# Values estimated by a neural network for materials that may not exist (not simulated directly)

According to ML-r²SCAN+rVV10 with HSE06 band edges, trigonal Mg$_{4}$Ta$_{2}$O$_{9}$ (0001) on top of β-TeO$_{3}$ (0001), coincidence cell 3 has a valence-band offset (Mg$_{4}$Ta$_{2}$O$_{9}$ minus TeO$_{3}$) of -0.03 eV. According to ML-r²SCAN+rVV10 with HSE06 band edges, monoclinic Sr$_{2}$B$_{2}$O$_{5}$ (001) on top of orthorhombic ScAlN$_{2}$ (010) [wurtzite (10-10)] has a valence-band offset (Sr$_{2}$B$_{2}$O$_{5}$ minus ScAlN$_{2}$) of -2.45 eV. According to ML-r²SCAN+rVV10 with HSE06 band edges, orthorhombic SrSi$_{6}$N$_{8}$ (100) on top of trigonal SiO$_{2}$ (10$\bar{1}$0) has a valence-band offset (SrSi$_{6}$N$_{8}$ minus SiO$_{2}$) of 2.46 eV. At the ML-r²SCAN+rVV10 with HSE06 band edges level, cubic CuI (110) on top of rhombohedral Bi$_{2}$Te$_{2}$Se (0001) shows a valence-band offset (CuI minus Bi$_{2}$Te$_{2}$Se) of 0.18 eV. At the ML-r²SCAN+rVV10 with HSE06 band edges level, cubic RbI (100) on top of hexagonal K$_{3}$P (0001) shows a valence-band offset (RbI minus K$_{3}$P) of -3.46 eV. At the ML-r²SCAN+rVV10 with HSE06 band edges level, hexagonal WSe$_{2}$ (0001) on top of orthorhombic SrZnO$_{2}$ (001) shows a valence-band offset (WSe$_{2}$ minus SrZnO$_{2}$) of 1.35 eV. According to ML-r²SCAN+rVV10 with HSE06 band edges, 4H-CdBr$_{2}$ (0001) [4H polytype] on top of cubic RuTe$_{2}$ (111) has a valence-band offset (CdBr$_{2}$ minus RuTe$_{2}$) of -2.23 eV. At the ML-r²SCAN+rVV10 with HSE06 band edges level, orthorhombic Rh$_{2}$O$_{3}$ (100) on top of tetragonal SrWO$_{4}$ (001) shows a valence-band offset (Rh$_{2}$O$_{3}$ minus SrWO$_{4}$) of 2.67 eV. At the ML-r²SCAN+rVV10 with HSE06 band edges level, orthorhombic La$_{3}$TaO$_{7}$ (110) on top of cubic ZrO$_{2}$ (111) shows a valence-band offset (La$_{3}$TaO$_{7}$ minus ZrO$_{2}$) of 1.04 eV. At the ML-r²SCAN+rVV10 with HSE06 band edges level, cubic KZnF$_{3}$ (110) on top of orthorhombic LaRhO$_{3}$ (100) shows a valence-band offset (KZnF$_{3}$ minus LaRhO$_{3}$) of -3.22 eV. At the ML-r²SCAN+rVV10 with HSE06 band edges level, I4/mmm Li2CN2(213) on Pm-3m TlCl(110) shows a valence-band offset (Li$_{2}$CN$_{2}$ minus TlCl) of 0.25 eV. According to ML-r²SCAN+rVV10 with HSE06 band edges, tetragonal AlGaAs$_{2}$ (112) [zincblende (110)] on top of orthorhombic KAs (010) has a valence-band offset (AlGaAs$_{2}$ minus KAs) of -1.04 eV.